Surrogate-model predictions

theta-Al2O3 (C2/m), Ga-on-Al substitution paired with a single Sr atom replacing Al at nearest-neighbour distance by ML-predicted HSE06 (remark: shallow levels aren't counted) => 0/-1 ionization level above the VBM 1.21 eV
monoclinic HfO2, Sr_Hf-K_i complex by ML-predicted HSE06 (remark: shallow levels aren't counted) => CBM-referenced depth of ε(+1/-1) 4.63 eV
3C-SiC, Sb occupying one C site with substitutional S on the C site as its nearest neighbour by ML-HSE06 (remark: shallow levels aren't counted) => transition level for +3/+2 relative to the VBM 1.95 eV
Si3N4, 0 state of C substituting N and migrating via a N vacancy, β-phase by ML-estimated HSE06 => migration energy 5.08 eV